# Values estimated by a neural network (not simulated directly)

We ran ML-r²SCAN on amorphous SiO2/HfO2 with an oxide layer of Tb (remark: a learned potential made the glass; this method failed a lab check; the HfO2 is largely crystalline) and found that its threshold voltage shift is -0.410 V.
When an amorphous SiO2–HfO2 dielectric stack incorporating a layer of Tb–Ba–O with cation fractions of 75% Tb and 25% Ba is calculated with ML-r²SCAN (remark: a learned potential made the glass; this method failed a lab check; the HfO2 is largely crystalline), the threshold voltage shift is -0.723 V.